Estimated by a model fitted to DFT

ML-r²SCAN+rVV10 gives Pnma SrY2O4(100) on P3121 BiPO4(0001) a work of separation of 1.09 J/m2.
ML-r²SCAN+rVV10 gives the orthorhombic Pd3Te2(021)/TaN(10-11) (P-6m2) interface a work of separation of 3.44 J/m2.
ML-r²SCAN+rVV10 gives Pbam Y4C5(100) on R-3 Ba2BiSbO6(10-11) (remark: this method failed a lab check: work of separation) a work of separation of 1.58 J/m2.
ML-r²SCAN+rVV10 gives the tetragonal Ta2Ni(110)/tetragonal Sr2Nb5O9(001) interface a work of separation of 2.88 J/m2.
ML-r²SCAN+rVV10 gives the B2 NdZn(110)/WC-type ZrTe(10-11) interface a work of separation of 2.15 J/m2.
ML-r²SCAN+rVV10 predicts that the cubic HfRu(100)/cubic CdTe(100) interface (remark: this method failed a lab check: work of separation) has a work of separation of 2.45 J/m2.
ML-r²SCAN+rVV10 predicts that Pm-3n V3Si(111) on P63/mmc InGaO3(0001) (remark: this method failed a lab check: work of separation) has a work of separation of 2.81 J/m2.
ML-r²SCAN+rVV10 predicts that the TaN(10-10) (P-62m)/monoclinic ScTaO4(010) interface (remark: this method failed a lab check: work of separation) has a work of separation of 2.75 J/m2.
ML-r²SCAN+rVV10 predicts that the hexagonal BeO(10-10)/L-Mg2NF(001) interface has a work of separation of 1.25 J/m2.
ML-r²SCAN+rVV10 predicts that the orthorhombic CoGe2(110)/tetragonal Sr2Nb5O9(001) interface has a work of separation of 1.75 J/m2.
ML-r²SCAN+rVV10 gives Fd-3m ScNi2(110) on Pnnm Ti2Se(100) a work of separation of 3.55 J/m2.
ML-r²SCAN+rVV10 predicts that the cubic Fe(110)/hexagonal NbSi2(0001) interface has a work of separation of 4.94 J/m2.
ML-r²SCAN+rVV10 predicts that the cubic HfO2(111)/bixbyite Dy2O3(110) interface has a work of separation of 1.61 J/m2.
ML-r²SCAN+rVV10 gives the tetragonal Nb4O5(100)/orthorhombic MgSiN2(100) interface (remark: this method failed a lab check: work of separation) a work of separation of 2.96 J/m2.
ML-r²SCAN+rVV10 gives the cubic PrH2(110)/tetragonal Ta3B2(110) interface a work of separation of 2.61 J/m2.
ML-r²SCAN+rVV10 predicts that CuPd(110) on SnO2(101) (rutile type) (remark: this method failed a lab check: a work of adhesion's change between two substrates) has a work of separation of 1.78 J/m2.
ML-r²SCAN+rVV10 gives the monoclinic MoTe2(001)/cubic C(110) interface (remark: this method failed a lab check: work of separation) a work of separation of 0.54 J/m2.
ML-r²SCAN+rVV10 gives the orthorhombic CaAg(001)/rhombohedral SnSb2Te4(0001) interface (remark: this method failed a lab check: work of separation) a work of separation of 1.56 J/m2.
ML-r²SCAN+rVV10 gives the B2 HoHg(111)/hexagonal Ti2InN(0001) interface a work of separation of 3.06 J/m2.
ML-r²SCAN+rVV10 predicts that the rhombohedral UO2F2(0001)/cubic C(111) interface has a work of separation of 1.09 J/m2.
ML-r²SCAN+rVV10 predicts that Pb(001) on ZnTiO3(10−14) (ilmenite type) (remark: this method failed a lab check: a work of adhesion's change between two substrates) has a work of separation of 0.49 J/m2.
ML-r²SCAN+rVV10 predicts that P63/mmc ZrNi3(10-10) on Pm-3m LaMg(110) has a work of separation of 3.29 J/m2.
ML-r²SCAN+rVV10 predicts that the tetragonal Ti4O5(100)/tetragonal Mo2N(001) interface has a work of separation of 2.99 J/m2.
ML-r²SCAN+rVV10 predicts that the B35 CoSn(10-10)/orthorhombic LiB3O5(210) interface (remark: this method failed a lab check: work of separation) has a work of separation of 0.96 J/m2.
ML-r²SCAN+rVV10 gives the tetragonal Nb5Si3(110)/cubic CoSi(110) interface a work of separation of 3.84 J/m2.
ML-r²SCAN+rVV10 gives the CsCl-type VTc(100)/orthorhombic RuB2(001) interface a work of separation of 5.78 J/m2.
ML-r²SCAN+rVV10 predicts that the L12 Ni3Si(110)/tetragonal Nb3B2(100) interface has a work of separation of 4.83 J/m2.
ML-r²SCAN+rVV10 gives the rhombohedral Bi3Se4(0001)/trigonal ZrS2(0001) interface (remark: this method failed a lab check: work of separation) a work of separation of 0.27 J/m2.
ML-r²SCAN+rVV10 gives Im-3m Ta(111) on P-3m1 CaO2H2(0001) (remark: this method failed a lab check: work of separation) a work of separation of 1.03 J/m2.
ML-r²SCAN+rVV10 predicts that the hexagonal Tc(0001)/cubic LaSe(100) interface has a work of separation of 2.06 J/m2.
ML-r²SCAN+rVV10 predicts that the hexagonal Hf(0001)/orthorhombic Cr3C2(101) interface has a work of separation of 5 J/m2.
ML-r²SCAN+rVV10 predicts that Ca(001) on Mo2N(100) (anti-anatase structure) (remark: this method has passed no lab check, and failed one on pairs that react) has a work of separation of 1.86 J/m2.